Estimated by a model fitted to DFT

hexagonal La(0001)/tetragonal CuAlSe$_2$(110) interface
functional: ML-estimated r2SCAN+rVV10
remark: this method failed a lab check: work of separation
ideal work of separation: 1.6 J m⁻²

Fm-3m Pd(110) on P63mc CdS(11-20)
functional: ML-estimated r2SCAN+rVV10
remark: this method failed a lab check: work of separation
ideal work of separation: 2 J m⁻²

hexagonal Zn(10$\bar{1}$0)/orthorhombic AlGaN$_2$(100) [wurtzite (11-20)] interface
functional: ML-estimated r2SCAN+rVV10
remark: this method failed a lab check: work of separation
ideal work of separation: 1.4 J m⁻²

tetragonal NiSi$_3$P$_4$(100)/monoclinic YNbO$_4$(010) interface
functional: ML-estimated r2SCAN+rVV10
ideal work of separation: 0.4 J m⁻²

P6/mmm NbB2(10-11) on P-3m1 CaCd2Sb2(01-11)
functional: ML-estimated r2SCAN+rVV10
remark: this method failed a lab check: work of separation
ideal work of separation: 1.2 J m⁻²

anti-ThCr2Si2-type Gd$_2$BiO$_2$(101)/orthorhombic Y$_3$Ge$_5$(010) interface
functional: ML-estimated r2SCAN+rVV10
ideal work of separation: 1.3 J m⁻²

cubic Ir(110)/scheelite-type CaZnF$_4$(101) interface
functional: ML-estimated r2SCAN+rVV10
remark: this method failed a lab check: work of separation
ideal work of separation: 1.2 J m⁻²

tetragonal Sn(101)/orthorhombic SrCaSi(100) interface
functional: ML-estimated r2SCAN+rVV10
remark: this method failed a lab check: work of separation
ideal work of separation: 1.5 J m⁻²